Estimates for ideal, clean interfaces

Sr2Ru3O10(100) grown on TiB2(10-11) | ML-estimated r²SCAN+rVV10 | interface separation energy: 2.74 J/m^2
ErMg(100) grown on Nb5N6(0001) | ML-estimated r²SCAN+rVV10 | interface separation energy: 3.29 J/m^2
BaMoO3(111) grown on CaPdF6(01-12) | ML-estimated r²SCAN+rVV10 (remark: this method failed a lab check: work of separation) | interface separation energy: 4.73 J/m^2
Cu2SnS3(010) grown on Zn2V2O7(021) | ML-estimated r²SCAN+rVV10 | interface separation energy: 0.88 J/m^2
NbRu(101) grown on KMgH3(110) | ML-estimated r²SCAN+rVV10 (remark: this method failed a lab check: work of separation) | interface separation energy: 1.92 J/m^2
InGaSb2(100) [zincblende (110)] grown on SrTe(100) | ML-estimated r²SCAN+rVV10 | interface separation energy: 0.32 J/m^2
CoSi(100) grown on SrS2(001) | ML-estimated r²SCAN+rVV10 (remark: this method failed a lab check: work of separation) | interface separation energy: 2.18 J/m^2
Nb3B4(001) grown on Ni3Sn4(20-1) | ML-estimated r²SCAN+rVV10 | interface separation energy: 3.72 J/m^2
Pnma PtGe(001) on F-43m AlAs(100) | ML-estimated r²SCAN+rVV10 (remark: this method failed a lab check: work of separation) | interface separation energy: 1.88 J/m^2
Zn2SnO4(101) [spinel (111)] grown on LaYO3(110) | ML-estimated r²SCAN+rVV10 | interface separation energy: 1.96 J/m^2
P42/mnm MgTa2O6(100) on P42/mnm NiF2(100) | ML-estimated r²SCAN+rVV10 | interface separation energy: 2.42 J/m^2
NbPd3(112) grown on NdHg(111) | ML-estimated r²SCAN+rVV10 | interface separation energy: 2.9 J/m^2
Pt(111) grown on NiMnSb(111) | ML-estimated r²SCAN+rVV10 | interface separation energy: 4.43 J/m^2
ZrAl3(001) grown on K2PtS2(011) | ML-estimated r²SCAN+rVV10 (remark: this method failed a lab check: work of separation) | interface separation energy: 0.39 J/m^2
Sm2O2Te(101) grown on NaN3(01-12) | ML-estimated r²SCAN+rVV10 | interface separation energy: 0.6 J/m^2
Pd(110) grown on TiW(100) [bcc (100)] | ML-estimated r²SCAN+rVV10 | interface separation energy: 5.31 J/m^2
P6/mmm YB2(10-10) on I-42d MgSiAs2(110) | ML-estimated r²SCAN+rVV10 (remark: this method failed a lab check: work of separation) | interface separation energy: 2.68 J/m^2
Pd3Te2(010) grown on InTe(111) | ML-estimated r²SCAN+rVV10 | interface separation energy: 1.53 J/m^2
TiS2(0001) grown on ZrSiO4(100) | ML-estimated r²SCAN+rVV10 | interface separation energy: 0.32 J/m^2
Co2Si(001) grown on TiAl3(101) | ML-estimated r²SCAN+rVV10 | interface separation energy: 4.64 J/m^2
cubic La(100) grown on HfMo2(110) | ML-estimated r²SCAN+rVV10 | interface separation energy: 3.03 J/m^2
ScNi2(111) grown on GaSb(110) | ML-estimated r²SCAN+rVV10 (remark: this method failed a lab check: work of separation) | interface separation energy: 2.32 J/m^2
Lu(0001) grown on RbYS2(11-20) | ML-estimated r²SCAN+rVV10 (remark: this method failed a lab check: work of separation) | interface separation energy: 1.27 J/m^2
NbIr(101) grown on hexagonal Si3N4(10-10) | ML-estimated r²SCAN+rVV10 (remark: this method failed a lab check: work of separation) | interface separation energy: 3.22 J/m^2